Machine-learning estimates, not calculations

zinc-blende GaP [F-43m], In-on-Ga substitution adjacent to the Ca_Ga substitutional defect by surrogate HSE06 => binding energy (positive if they attract) (Ca_Ga(-1) + In_Ga(0) → Ca_Ga–In_Ga(-1)) -0.04 eV